Estimates for ideal, clean interfaces

Q: What does estimated r2SCAN+rVV10 give for C2/m TiO(201) on Fm3̄m Ni(100)?
A: The W_sep is 3.21 J m-2.

Task: estimate the estimated r2SCAN+rVV10 result for Pm3̄n Mo₃Si(110) on R3̄m PtCoO₂(011̄2).
Answer: W_sep 3.24 J m-2

Q: What does estimated r2SCAN+rVV10 give for P4/mmm PdHg(110) on P4₂/mnm Ti₂N(111)?
A: The W_sep is 3.02 J m-2.

Task: estimate the estimated r2SCAN+rVV10 result for Fm-3m PrH2(110) on P63/mmc PtSn(10-11).
Answer: W_sep 2.28 J m-2

Task: estimate the estimated r2SCAN+rVV10 result for P6/mmm NbB₂(112̄0) on P6₃mc GaN(0001)A (remark: this method failed a lab check: work of separation).
Answer: W_sep 3.41 J m-2

Task: estimate the estimated r2SCAN+rVV10 result for Fm3̄m YH₂(111) on Pm3̄m PrB₆(111).
Answer: W_sep 1.6 J m-2

Task: estimate the estimated r2SCAN+rVV10 result for Rh(001) on CoSi(001) (FeSi structure) (remark: this method has passed no lab check, and failed one on pairs that react).
Answer: W_sep 4.41 J m-2

Q: What does estimated r2SCAN+rVV10 give for Pnnm CaCl₂(100) on I4/mmm Ba₂SnO₄(001)?
A: The W_sep is 0.22 J m-2.

Q: What does estimated r2SCAN+rVV10 give for P6₃mc BeO(101̄0) on Fm3̄m LiF(100)?
A: The W_sep is 0.76 J m-2.

Task: estimate the estimated r2SCAN+rVV10 result for Pbcn Mo₂C(010) on R3̄c Al₂O₃(011̄2) (remark: this method failed a lab check: work of separation).
Answer: W_sep 2.64 J m-2

Task: estimate the estimated r2SCAN+rVV10 result for F4̄3m GaP(100) on F4̄3m BP(110).
Answer: W_sep 1.59 J m-2

Task: estimate the estimated r2SCAN+rVV10 result for R3̄m Pt₂Te₃(0001) on P6₃/m Nb₃Se₄(101̄0).
Answer: W_sep 0.86 J m-2